Estimates from a network trained on simulations for real and hypothetical materials

Within ML-DFT-r2SCAN, MgInGa2 [Pmmn] is found to have a bulk elastic modulus of 53 GPa.
C6H6N2O3 [Pnn2] was studied in ML-DFT-r2SCAN, where its bulk elastic modulus equals 13.8 GPa.
PuSn28Bi7Te28As8 [P2/m] was studied in ML-DFT-r2SCAN, where its bulk elastic modulus equals 37.4 GPa.
ScCo16Mn15 [R3] was studied in ML-DFT-r2SCAN, where its bulk elastic modulus equals 159 GPa.
Within ML-DFT-r2SCAN, TlAsS2O8 [R-3] is found to have a bulk elastic modulus of 31.7 GPa.
Within ML-r2SCAN+rVV10, Al6InTe4AsS4 [P63/mmc] is found to have a bulk elastic modulus of 26.1 GPa.
Within ML-DFT-r2SCAN, YPt4In4 [P6_3/mmc] is found to have a bulk elastic modulus of 128 GPa.
FrKF4 [C2/c] was studied in ML-DFT-r2SCAN, where its bulk elastic modulus equals 22.6 GPa.